Neither calculated nor measured, every value below is a machine-learned model's estimate of what the named method would find. Some random noise has been added.

The ML-r2SCAN number for the solute segregation energy (energy with the dopant at its preferred interface site less that with it in the semiconductor) of a single In atom replacing Si at the buried interface of BeAu-covered Si(001) (remark: an idealized interface) is about -1.72 eV.
System: the Sn_Si substitutional defect placed at the LaZn4 (relaxed from COD 2018489)-on-Si(001) interface (remark: an idealized interface); functional: ML-r2SCAN; bulk-to-interface transfer energy (dopant energy at the best interface site minus that in the semiconductor): about -0.88 eV.
The table lists the ML-r2SCAN interface segregation energy for Ta at an interstitial site placed at the PtSi-on-SiGe(110) interface (remark: an idealized interface) as about -2.3 eV.
Checked the ML-r2SCAN interfacial segregation energy (energy at the preferred interface site, taking the semiconductor interior as zero) for the Zr interstitial at the junction of SrSi and SiGe(110) (remark: an idealized interface) and got -2.2 eV.
Modelling Ge on a host lattice site at an interface site in the YZn3/Si(110) stack (remark: an idealized interface) with ML-r2SCAN, one finds that the segregation energy (best interface site versus semiconductor bulk, negative values favour pile-up) is -0.1 eV.
Note on Bi substituting for Ge at the junction of Nb and Ge(111) (remark: an idealized interface): segregation energy with ML-r2SCAN is -1.58 eV.
Property: segregation energy per dopant atom; system: the H_i defect at the junction of La and Ge(111) (remark: an idealized interface); ML-r2SCAN value: -1.49 eV.
The ML-r2SCAN prediction for the interface segregation energy (lowest-energy interface site minus semiconductor bulk site) of an interface between YIr and Si(001) containing interstitial B (remark: an idealized interface) is -3.4 eV.
What does ML-r2SCAN give for the bulk-to-interface transfer energy (dopant energy at the best interface site minus that in the semiconductor) of In on a host lattice site at the interface that SiGe(001) forms with Pd2Ge (remark: an idealized interface)? about -1.0 eV.
When one Cu atom in an interstitial position at the interface of Si(111) with an overlayer of V4As3 (relaxed from COD 1527137) (remark: an idealized interface) is treated with ML-r2SCAN, the segregation energy is -1.16 eV.
Next is a substitutional Ga atom placed at the Au3Zn-on-Si(111) interface (remark: an idealized interface), where ML-r2SCAN puts the energy of segregation (dopant at the optimal interface site minus dopant in the semiconductor) at -0.7 eV.
ML-r2SCAN puts the interface segregation energy (referenced to the dopant inside the semiconductor, negative if the best interface site attracts it) for ZrGe2 (C49) on Ge(111) with an interstitial Au atom at the interface (remark: an idealized interface) at about -2.2 eV.
For Fe at an interstitial site where PdGa5 (relaxed from COD 1522867) meets Si(001) (remark: an idealized interface), we find the ML-r2SCAN segregation energy per dopant atom to be -2.24 eV.
For O at an interstitial site at the interface of Si(111) with an overlayer of Li (remark: an idealized interface), the best-site segregation energy expected from ML-r2SCAN is -2.39 eV.
Property: segregation energy per atom (most stable interface position minus a position inside the semiconductor); system: interstitial Pt at an interface site in the amorphous PrYO3/Ge(001) stack (remark: an idealized interface; a learned potential made the glass); ML-r2SCAN value: about -1.59 eV.
Density functional theory with ML-r2SCAN puts the interfacial dopant segregation energy for a single Bi atom replacing Si where YIn meets Si(111) (remark: an idealized interface) at -1.67 eV.
For a single As atom replacing Si at the interface of Zr2Cu (relaxed from COD 1524981) on Si(001) (remark: an idealized interface), we find the ML-r2SCAN dopant segregation energy (best interface site relative to the semiconductor interior, negative if the interface is preferred) to be about -1.0 eV.
Density functional theory with ML-r2SCAN puts the segregation energy (best interface site versus semiconductor bulk, negative values favour pile-up) for an interstitial B atom at the plane of contact between CoSi and Si(111) (remark: an idealized interface) at -3.88 eV.
